crystal  symmetry  case  theory  remark  result
BaAlSi  P4/nmm  -  ML-r2SCAN+rVV10  -  Drude plasma energy ħΩ_p 3.46 eV
a-Pb0.54Al0.36Si0.1O1.28  -  -  ML-r2SCAN+rVV10  a learned potential made the glass  E 46.5 GPa
La7YNb24O72  P1  -  ML-HSE  -  predicted energy band gap 3.87 eV
Sc  Im-3m  dilute Cu solute  ML-r²SCAN  -  enthalpy of dissolution of the solute from its elemental form 0.14 eV
AgMgGaTe3  Cm  calculated at 300 K  ML-r2SCAN+rVV10  -  monoisotopic lattice thermal conductivity 2.10 W/m-K
Ca2Bi2O2Te3  C2/m  -  ML-HSE06+D3  -  E_f -1.44 eV per atom
Ba4OSe2S  Imma  (110) surface, from the bulk band edges  ML-r2SCAN+rVV10  -  VBM depth below vacuum 4.38 eV
praseodymium indate perovskite(001) surface  -  -  ML-r2SCAN+rVV10  -  surface energy γ 1.54 J/m^2
Na2AgAuO4  P2/m  -  ML-HSE  -  predicted energy band gap 1.68 eV
GdMg3Ni8(11-20) surface  R3m  -  ML-RPBE  -  *OH adsorption energy ΔE from RPBE -1.39 eV
Rb2TaOCl5  P21/c  -  ML-r2SCAN+rVV10  -  bulk elastic modulus 18.3 GPa
Y3Hf2Ti4Ge9  R-3m  -  ML-r²SCAN  -  Drude plasma energy ħΩ_p 2.21 eV
ordered Ge0.9Si0.1  I-4  temperature: 300  ML-r²SCAN  -  κL (avg., isotopically pure, 300 K, r2SCAN-BTE) 49 W/m-K
Zn2SnSiAs4  I-4  Al on Si's site  ML-r2SCAN with HSE06 band edges  further charges may be stable  (0/-) acceptor level above the valence band 0.01 eV
silver niobate/yttrium scandate heterostructure, (001) orientation, at the in-plane lattice constant of SrTiO3  -  -  an ML model of a dielectric-dependent hybrid with spin–orbit coupling  this method failed a lab check  hole barrier from AgNbO3 into YScO3 0.96 eV
In2GaAs3  I-4m2  neutral As vacancy (V_As), under arsenic-rich conditions  ML-r2SCAN+rVV10  -  defect formation energy 2.53 eV